Machine-learning estimates, not calculations

When trigonal CaMg2N2(0001) on rhombohedral Ba3Nb2O8(0001) is calculated with ML-estimated r2SCAN+rVV10, the work of separation is 0.6 J/m².
We ran ML-estimated r2SCAN+rVV10 on cubic ScAs(100) on tetragonal TaP(101) and found that its work of separation is 1.4 J/m².
We ran ML-estimated r2SCAN+rVV10 on cubic TiC(100) on cubic MgPd(100) and found that its work of separation is 3.2 J/m².
When monoclinic TaSe3(10-1) on trigonal Li2CeP2(0001) is calculated with ML-estimated r2SCAN+rVV10 (remark: this method failed a lab check: work of separation), the work of separation is 0.4 J/m².
When body-centered tetragonal In(101) on rhombohedral KLaS2(0001) is calculated with ML-estimated r2SCAN+rVV10 (remark: this method failed a lab check: work of separation), the work of separation is 0.3 J/m².
We ran ML-estimated r2SCAN+rVV10 on Cd(0001) on Ti-ended Ti5Si3(0001) (Mn5Si3 structure) (remark: this method has passed no lab check, and failed one on pairs that react) and found that its work of separation is 2.4 J/m².
We ran ML-estimated r2SCAN+rVV10 on tetragonal Mo2B(001) on tetragonal BaTe3(001) (remark: this method failed a lab check: work of separation) and found that its work of separation is 2.9 J/m².
When P63/mmc Mg(0001) on P21/m TiS3(001) is calculated with ML-estimated r2SCAN+rVV10 (remark: this method failed a lab check: work of separation), the work of separation is 1 J/m².
We ran ML-estimated r2SCAN+rVV10 on rutile IrO2(100) on orthorhombic CaBr2(110) (remark: this method failed a lab check: work of separation) and found that its work of separation is 0.9 J/m².
When tetragonal W5Si3(101) on bcc Nb(110) is calculated with ML-estimated r2SCAN+rVV10, the work of separation is 4.5 J/m².
We ran ML-estimated r2SCAN+rVV10 on orthorhombic Ca2SiO4(100) on trigonal MgI2(01-11) and found that its work of separation is 1 J/m².
We ran ML-estimated r2SCAN+rVV10 on I-4 Ni3P(101) on Fm-3m Al(111) and found that its work of separation is 3.3 J/m².
We ran ML-estimated r2SCAN+rVV10 on Fm-3m Al(100) on P-3m1 Sm2O2S(01-11) (remark: this method failed a lab check: work of separation) and found that its work of separation is 1 J/m².
We ran ML-estimated r2SCAN+rVV10 on orthorhombic PtGe2(010) on tetragonal SnO(001) (remark: this method failed a lab check: work of separation) and found that its work of separation is 0.7 J/m².
We ran ML-estimated r2SCAN+rVV10 on R-3m Sb(0001) on P42/mnm IrO2(101) and found that its work of separation is 1 J/m².
When orthorhombic ZnGeN2(100) on rhombohedral RbTbSe2(10-11) is calculated with ML-estimated r2SCAN+rVV10, the work of separation is 0.6 J/m².
When tetragonal Nb3B2(110) on cubic NaCl(110) is calculated with ML-estimated r2SCAN+rVV10 (remark: this method failed a lab check: work of separation), the work of separation is 0.8 J/m².
When cubic TaIr3(100) on monoclinic CoGe(100) is calculated with ML-estimated r2SCAN+rVV10, the work of separation is 4.3 J/m².
When P-421m AgYTe2(001) on I-42d SiO2(001) is calculated with ML-estimated r2SCAN+rVV10, the work of separation is 1.6 J/m².
We ran ML-estimated r2SCAN+rVV10 on C15 ScNi2(110) on hexagonal SrAg5(0001) and found that its work of separation is 2.6 J/m².
We ran ML-estimated r2SCAN+rVV10 on tetragonal Sn(101) on tetragonal MgH2(100) (remark: this method failed a lab check: work of separation) and found that its work of separation is 0.4 J/m².
When β-Mo2N(001) on cubic Fe(110) is calculated with ML-estimated r2SCAN+rVV10, the work of separation is 3.8 J/m².
When tetragonal Ti4O5(001) on cubic TiN(100) is calculated with ML-estimated r2SCAN+rVV10, the work of separation is 3.3 J/m².
When I4/mmm Sr4P2O(110) on R-3m RbHoS2(0001) is calculated with ML-estimated r2SCAN+rVV10, the work of separation is 0.8 J/m².
When P6/mmm TiB2(10-12) on I4/mmm Ba2HfS4(001) is calculated with ML-estimated r2SCAN+rVV10 (remark: this method failed a lab check: work of separation), the work of separation is 1.4 J/m².
We ran ML-estimated r2SCAN+rVV10 on cubic ScAl3(111) on rhombohedral CdCl2(0001) (remark: this method failed a lab check: work of separation) and found that its work of separation is 0.3 J/m².
When cubic GaN(110) on cubic CaO(100) is calculated with ML-estimated r2SCAN+rVV10, the work of separation is 0.9 J/m².
When a film of Co(0001) on CaTiO3(100) is calculated with ML-estimated r2SCAN+rVV10 (remark: this method failed a lab check: a work of adhesion's change between two substrates), the work of separation is 1.3 J/m².
We ran ML-estimated r2SCAN+rVV10 on tetragonal Sn(100) on tetragonal ZrAl3(001) and found that its work of separation is 1.9 J/m².
When orthorhombic NiSi(001) on orthorhombic Al2TiO5(010) is calculated with ML-estimated r2SCAN+rVV10 (remark: this method failed a lab check: work of separation), the work of separation is 1.1 J/m².
We ran ML-estimated r2SCAN+rVV10 on cubic FeNi3(100) on orthorhombic SrSnO3(010) (remark: this method failed a lab check: work of separation) and found that its work of separation is 2.6 J/m².
We ran ML-estimated r2SCAN+rVV10 on fcc Au(111) on chalcopyrite AgGaTe2(110) (remark: this method failed a lab check: work of separation) and found that its work of separation is 1 J/m².